These calculated values have been blurred a little, so none is exact

At the approximate DFT-HSE06 level, a nearest-neighbor Si_C–N_C pair in 4H-silicon carbide (remark: at or just beyond a band edge in HSE06) shows a transition level above valence band (+2/+1) of 0.4 eV.

At the approximate DFT-HSE06 level, a nearest-neighbor W_Hf–Ga_Hf pair in HZO (HfZrO₄) (#7) (modeled as an ordered alloy) (remark: some electrons of Ga_Hf–W_Hf(-7) may be the host's own; Ga_Hf–W_Hf(-7) may not be converged; the host may rearrange around Ga_Hf–W_Hf(-7); some electrons of Ga_Hf(-3) may be the host's own; the host may rearrange around Ga_Hf(-3); some electrons of W_Hf(-4) may be the host's own; a level of Ga_Hf–W_Hf may be missing) shows a binding energy (positive if they attract) (Ga_Hf(-3) + W_Hf(-4) → Ga_Hf–W_Hf(-7)) of -0.65 eV.

According to approximate DFT-HSE06, a nearest-neighbor P_Se–O_Se pair in 2H-tungsten diselenide (#194) has a binding energy (positive if they attract) (between neutral defects) of -0.03 eV.

At the approximate DFT-HSE06 level, C on As's site next to C on As's site in cubic BAs (F-43m) shows a binding energy (positive if they attract) (Fermi level at the conduction band's bottom) of -0.39 eV.

At the approximate DFT-HSE06 level, a nearest-neighbor Fe_Ga–C_O pair in β-gallia (#12) shows a transition level above valence band (-1/-2) of 3.84 eV.

At the approximate DFT-HSE06 level, a nearest-neighbor Liᵢ–Mg_Hf pair in monoclinic hafnium dioxide (#14) (remark: at or just beyond a band edge in HSE06) shows a transition level above valence band (-1/-2) of 5.73 eV.

At the approximate DFT-HSE06 level, a nearest-neighbor Oᵢ–Oᵢ pair in bixbyite yttrium(III) oxide (remark: O_i–O_i(-4) is lower with its parts further apart) shows a binding energy (positive if they attract) (O_i(-2) + O_i(-2) → O_i–O_i(-4)) of -1.29 eV.

According to approximate DFT-r2SCAN, Pd migration by the interstitial mechanism in LaAlO3 (R-3c) (rhombohedral, charge 0) has a migration barrier (in all three dimensions) of 0.86 eV.